Estimated by a model fitted to DFT

When a nearest-neighbor pair of a Cl atom at an interstitial site and a N_O substitution in α-Al2O3 is calculated with ML-HSE06, the reaction energy gain for N_O(+1) + Cl_i(+1) → N_O–Cl_i(+2) is 1.28 eV. When a complex of Cr on the C sublattice and a single Ge atom replacing C at nearest-neighbour separation in cubic diamond (C) is calculated with ML-predicted HSE06, the association energy for Cr_C(0) + Ge_C(0) → Cr_C–Ge_C(0) is -1.12 eV. We ran ML-estimated HSE06 on S migration by the vacancy mechanism in SiC in F-43m (3C, on C's site, paired with a vacancy of C, charge +2) and found that its activation energy for migration is 5.29 eV. When Fe in interstitial configuration [+1] in HfSiO4 (zircon-type) is calculated with estimated r2SCAN, the migration enthalpy is 0.53 eV. We ran ML-HSE06 on Mg on Zn's site next to interstitial N in wurtzite ZnO in P63mc (remark: shallow levels aren't counted) and found that its transition level above valence band (0/-1) is 1.77 eV. We ran estimated HSE06 on Nb atom at an interstitial site in the +3 charge state in bixbyite Sc2O3 and found that its migration barrier is 2.28 eV. When the nearest-neighbour configuration of the Ba-on-Mo substitution and Mg substituting for Mo in bulk 2H-MoS2 is calculated with ML-HSE06, the fixed-charge binding energy (q = 0) is 2.09 eV. When a nearest-neighbor pair of a chlorine atom at an interstitial site and a beryllium atom at an interstitial site in monoclinic ZrO2 is calculated with ML-estimated HSE06, the binding energy (positive if they attract) (Be_i(+2) + Cl_i(+1) → Be_i–Cl_i(+3)) is 0 eV. We ran ML-estimated HSE06 on the Y-on-Ga substitution paired with Y substituting for Ga at nearest-neighbour distance in CuAu-I ordered InGaAs2 in P-4m2 (an ordered alloy) and found that its neutral binding energy is -0.13 eV. When a Ga atom occupying a Zn site paired with an extra, interstitial Fe atom in InGaZnO4 in P2/m (an ordered alloy) is calculated with ML-HSE06 (remark: shallow levels aren't counted), the +2/+1 charge-state transition energy above the VBM is 2.27 eV. When a complex of P substituting for O and Ti substituting for Hf in polar orthorhombic HfO2 is calculated with ML-predicted HSE06, the neutral-state association energy is 0.82 eV. We ran surrogate HSE06 on Ca on the Ga sublattice next to a single B atom replacing Ga in zinc-blende GaSb in F-43m and found that its fixed-charge binding energy for B_Ga(0) + Ca_Ga(-1) → B_Ga–Ca_Ga(-1) is 0.19 eV. We ran ML-estimated HSE06 on the Ta_Ga-Zn_Ga complex in wurtzite GaN and found that its energy gain upon Ta_Ga(+1) + Zn_Ga(-1) → Ta_Ga–Zn_Ga(0) is 0.65 eV. When migration of interstitial K in CaF2 in Fm-3m (fluorite-type, charge +1) is calculated with ML-estimated HSE06, the migration energy is 1.99 eV. When a nearest-neighbor pair of interstitial Cr and In replacing an Al atom in wurtzite AlN in P63mc is calculated with ML-HSE06, the binding energy (positive if they attract) (In_Al(0) + Cr_i(+1) → In_Al–Cr_i(+1)) is 0.09 eV. We ran ML-estimated HSE06 on P migration by the interstitial mechanism in In2O3 in Ia-3 (bixbyite, charge +1) and found that its long-range migration barrier is 1.58 eV.